Estimated by a model fitted to DFT

According to ML-estimated r²SCAN+rVV10, I-4 Cu2ZnSnS4(100) on R-3c LaAlO3(01-12) has a work of separation of 1.09 J/m².
According to ML-estimated r²SCAN+rVV10, the trigonal BeF<sub>2</sub> (10-10)/cubic Ca<sub>3</sub>PN (110) interface has a work of separation of 0.93 J/m².
At the ML-estimated r²SCAN+rVV10 level, the LiCl (110)/Cu (001) interface (remark: this method failed a lab check: a work of adhesion's change between two substrates) shows a work of separation of 0.56 J/m².
According to ML-estimated r²SCAN+rVV10, the hexagonal TaB<sub>2</sub> (10-12)/orthorhombic LaRh (010) interface has a work of separation of 2.61 J/m².
At the ML-estimated r²SCAN+rVV10 level, the cubic Cu<sub>3</sub>Au (100)/tetragonal Ag<sub>2</sub>ZnSnS<sub>4</sub> (103) interface (remark: this method failed a lab check: work of separation) shows a work of separation of 1.99 J/m².
According to ML-estimated r²SCAN+rVV10, P42/mnm TaO2(100) on P63/mmc Ti3Al(0001) has a work of separation of 3.33 J/m².
At the ML-estimated r²SCAN+rVV10 level, the orthorhombic AuSn<sub>4</sub> (001)/cubic Ni<sub>3</sub>Si (100) interface shows a work of separation of 2.93 J/m².
According to ML-estimated r²SCAN+rVV10, the tetragonal CuInSe<sub>2</sub> (101)/tetragonal BiOBr (001) interface has a work of separation of 0.15 J/m².
According to ML-estimated r²SCAN+rVV10, P63/mmc AlTi4N3(0001) on P42/mnm SnO2(100) (remark: this method failed a lab check: work of separation) has a work of separation of 5.17 J/m².
According to ML-estimated r²SCAN+rVV10, the O-terminated PtCoO<sub>2</sub> (0001)/Al (001) interface (remark: this method has passed no lab check, and failed one on pairs that react) has a work of separation of 4.35 J/m².
According to ML-estimated r²SCAN+rVV10, the rhombohedral NaN<sub>3</sub> (11-20)/tetragonal Ca<sub>4</sub>P<sub>2</sub>O (110) interface has a work of separation of 0.52 J/m².
At the ML-estimated r²SCAN+rVV10 level, the cubic SrPd<sub>2</sub> (110)/hexagonal AlN (11-20) interface (remark: this method failed a lab check: work of separation) shows a work of separation of 1.74 J/m².
According to ML-estimated r²SCAN+rVV10, the cubic FeSi (100)/trigonal BaMg<sub>2</sub>As<sub>2</sub> (10-11) interface has a work of separation of 1.76 J/m².
According to ML-estimated r²SCAN+rVV10, P63/mmc Cr2AlC(10-10) on P63mc BeO(10-10) (remark: this method failed a lab check: work of separation) has a work of separation of 0.75 J/m².
According to ML-estimated r²SCAN+rVV10, the trigonal Co<sub>2</sub>AlSi<sub>2</sub> (11-20)/cubic NdZn (100) interface has a work of separation of 2.8 J/m².
According to ML-estimated r²SCAN+rVV10, the hexagonal Pd<sub>2</sub>Si (10-10)/tetragonal Ti<sub>5</sub>Si<sub>4</sub> (001) interface has a work of separation of 3.87 J/m².